Surrogate-model predictions

BaO (100) on a Bi₂GeTe₄ (0001) substrate
functional: ML-estimated r²SCAN+rVV10
separation work: 0.35 J/m^2

Pb₂ZrTiO₆ (110) [perovskite (100)] on a SrMg₂Sb₂ (0001) substrate
functional: ML-estimated r²SCAN+rVV10
separation work: 1.34 J/m^2

Li (111) on a CoGa (110) substrate
functional: ML-estimated r²SCAN+rVV10
separation work: 1.99 J/m^2

NbIr₃ (111) on a Ti₂O (101̄0) substrate
functional: ML-estimated r²SCAN+rVV10
separation work: 5.76 J/m^2

AuSn₄ (001) on an α-W (111) substrate
functional: ML-estimated r²SCAN+rVV10
separation work: 3.15 J/m^2

Pa (101) on an orthorhombic BaTiO₃ (100) substrate
functional: ML-estimated r²SCAN+rVV10
remark: this method failed a lab check: work of separation
separation work: 2.95 J/m^2

Mo₂C (111) on a BeSiN₂ (010) substrate
functional: ML-estimated r²SCAN+rVV10
remark: this method failed a lab check: work of separation
separation work: 2.56 J/m^2

Mo₂B (001) on a TbAs (100) substrate
functional: ML-estimated r²SCAN+rVV10
separation work: 2.78 J/m^2

4H SiC (112̄0) on a ZnSiN₂ (010) substrate
functional: ML-estimated r²SCAN+rVV10
separation work: 4.72 J/m^2

Ir (001) on MgSiN₂ (100)
functional: ML-estimated r²SCAN+rVV10
remark: this method failed its lab check
ideal work of separation (W_sep): 2.88 J/m^2

ZnV₂O₆ (101̄) on a Ba₂ZrO₄ (110) substrate
functional: ML-estimated r²SCAN+rVV10
separation work: 0.96 J/m^2

AlSb (111)B on a BaMg₂Bi₂ (0001) substrate
functional: ML-estimated r²SCAN+rVV10
separation work: 1.02 J/m^2

α-W (110) on an AuSn₄ (010) substrate
functional: ML-estimated r²SCAN+rVV10
separation work: 2.76 J/m^2

NiSi (111) on a Sn (101) substrate
functional: ML-estimated r²SCAN+rVV10
separation work: 2.22 J/m^2

Fe (111) on a PdCoO₂ (011̄5) substrate
functional: ML-estimated r²SCAN+rVV10
separation work: 3.63 J/m^2

CuAl (101̄) on a Na₂Se (111) substrate
functional: ML-estimated r²SCAN+rVV10
remark: this method failed a lab check: work of separation
separation work: 0.78 J/m^2

Cr (110) on a Co₂Si (001) substrate
functional: ML-estimated r²SCAN+rVV10
separation work: 4.2 J/m^2

P63/mmc C(0001) on Pm-3n W(100)
functional: ML-estimated r²SCAN+rVV10
separation work: 0.9 J/m^2

Ti₅Si₃ (0001) on a Ni (111) substrate
functional: ML-estimated r²SCAN+rVV10
separation work: 4.39 J/m^2

PbTe (100) on a Ca₂Ge (100) substrate
functional: ML-estimated r²SCAN+rVV10
separation work: 0.81 J/m^2

Nb₅N₆ (0001) on a SnS (100) substrate
functional: ML-estimated r²SCAN+rVV10
remark: this method failed a lab check: work of separation
separation work: 1.75 J/m^2

FePt (101) on an Al₂Ge₂O₇ (110) substrate
functional: ML-estimated r²SCAN+rVV10
remark: this method failed a lab check: work of separation
separation work: 0.89 J/m^2

Ti (0001) on CaF₂ (110)
functional: ML-estimated r²SCAN+rVV10
remark: this method failed a lab check: a work of adhesion's change between two substrates
ideal work of separation (W_sep): 0.97 J/m^2

TaN (112̄0) (P6̄m2) on a HoHg (111) substrate
functional: ML-estimated r²SCAN+rVV10
separation work: 3.09 J/m^2